Approximate values: calculated results with some random noise added.

For the conduction band offset of GeI2 with respect to HfS3 for monolayer GeI2 stacked on monolayer HfS3, the approximate r2SCAN+rVV10 with HSE06 band edges value is about 0.97 eV.
If you need the conduction band offset of MoTeS with respect to HfSe2 for monolayer MoTeS stacked on monolayer HfSe2, approximate r2SCAN+rVV10 with HSE06 band edges gives about -0.04 eV.
For monolayer GaS stacked on monolayer ZrNCl, the conduction band offset of GaS with respect to ZrNCl at the approximate r2SCAN+rVV10 with HSE06 band edges level of theory is 0.84 eV.
Note that the approximate r2SCAN+rVV10 with HSE06 band edges conduction band offset of MoTeSe with respect to GaS for monolayer MoTeSe stacked on monolayer GaS is -0.6 eV.
Here the conduction band offset of PtSSe with respect to Mo0.75W0.25Te2 for PtSSe on Mo0.75W0.25Te2 is given by approximate r2SCAN+rVV10 with HSE06 band edges as about -0.21 eV.
We consider monolayer ZrS3 stacked on monolayer HfNBr, for which the approximate r2SCAN+rVV10 with HSE06 band edges conduction band offset of ZrS3 with respect to HfNBr is -1.00 eV.
Density functional theory with approximate r2SCAN+rVV10 with HSE06 band edges puts the conduction band offset of In2Se3-tet with respect to WTe2 for monolayer In2Se3-tet stacked on monolayer WTe2 at -0.3 eV.
The table lists the approximate r2SCAN+rVV10 with HSE06 band edges conduction band offset of MoTeS with respect to PdS2 for monolayer MoTeS stacked on monolayer PdS2 as -0.6 eV.
